Formula  Space group  Method  Result
magnesium nickel uranium oxide MgNi<sub>2</sub>UO<sub>6</sub>  P2<sub>1</sub>/c, #14  ML-r2SCAN+U  max. atomic-sphere spin moment m<sub>s</sub> 1.69 μ_B
strontium platinum gold arsenide Sr<sub>2</sub>Pt<sub>3</sub>AuAs<sub>4</sub>  P-4m2, #115  ML-DFT (r2SCAN)  smallest principal value of unscreened ħω_p 2.90 eV